Estimated by a model fitted to DFT

P42/mnm RuO2(100) on Fm-3m Pb(110) by surrogate r2SCAN+rVV10 => W_sep 1.22 J/m²
RbErS2(0001) (R-3m) on a Rb2O(111) (Fm-3m) substrate by surrogate r2SCAN+rVV10 => W_sep 0.59 J/m²
WC(10-11) (P-6m2) on a SrMg(111) (Pm-3m) substrate by surrogate r2SCAN+rVV10 => W_sep 2.22 J/m²
K3Sb(10-11) (P63/mmc) on a MoTe2(0001) (P63/mmc) substrate by surrogate r2SCAN+rVV10 => W_sep 0.33 J/m²
Ni3P(110) (I-4) on a LiAlGe(110) (F-43m) substrate by surrogate r2SCAN+rVV10 (remark: this method failed a lab check: work of separation) => W_sep 2 J/m²
LaAlO3(10−10) (rhombohedral perovskite type)/Zn(0001) interface by surrogate r2SCAN+rVV10 (remark: this method failed a lab check: a work of adhesion's change between two substrates) => W_sep 0.67 J/m²
Pm-3n Nb3Au(100) on Pm-3n Nb3Te(100) by surrogate r2SCAN+rVV10 => W_sep 4.69 J/m²
Sb(01-15) (R-3m) on an Ag2BaSnSe4(010) (I222) substrate by surrogate r2SCAN+rVV10 (remark: this method failed a lab check: work of separation) => W_sep 0.32 J/m²
ScNi2(100) (Fd-3m) on a LaH2(111) (Fm-3m) substrate by surrogate r2SCAN+rVV10 => W_sep 2.13 J/m²
Zr3AlN(021) (Cmcm) on an YZn(110) (Pm-3m) substrate by surrogate r2SCAN+rVV10 => W_sep 2.78 J/m²
Pt2Ge(10-10) (P-62m) on a Sr(0001) (P63/mmc) substrate by surrogate r2SCAN+rVV10 => W_sep 2.62 J/m²
I4/mcm TiSb2(110) on P63mc AlN(11-20) by surrogate r2SCAN+rVV10 (remark: this method failed a lab check: work of separation) => W_sep 1.11 J/m²